Surrogate-model predictions

According to ML-predicted r2SCAN+rVV10, cubic cesium lead chloride (100) on a tetragonal barium tritelluride (001) substrate has a separation work of 0.23 J/m2.

At the ML-predicted r2SCAN+rVV10 level, α-CdP2(110) on an antifluorite sodium telluride (110) substrate shows a separation work of 0.66 J/m2.

According to ML-predicted r2SCAN+rVV10, Fm-3m TaC(100) on Pm-3m TbHg(110) has a separation work of 2.16 J/m2.

At the ML-predicted r2SCAN+rVV10 level, tetragonal titanium hydride (101) on a wurtzite-derived Mg2PN3(100) substrate (remark: this method failed a lab check: work of separation) shows a separation work of 1.25 J/m2.

According to ML-predicted r2SCAN+rVV10, the palladium(001)/vanadium pentoxide (001) interface (remark: this method failed a lab check: a work of adhesion's change between two substrates) has an ideal work of separation (W_sep) of 0.98 J/m2.

At the ML-predicted r2SCAN+rVV10 level, orthorhombic Cu2SnTe3(101) on a trigonal hafnium diselenide (0001) substrate (remark: this method failed a lab check: work of separation) shows a separation work of 0.31 J/m2.

According to ML-predicted r2SCAN+rVV10, the hafnium(0001)/vanadium disilicide (11−21) interface (remark: this method has passed no lab check, and failed one on pairs that react) has an ideal work of separation (W_sep) of 4.15 J/m2.

According to ML-predicted r2SCAN+rVV10, I4/mmm TiAl3(101) on R-3m Sb2Te2Se(0001) (remark: this method failed a lab check: work of separation) has a separation work of 1.65 J/m2.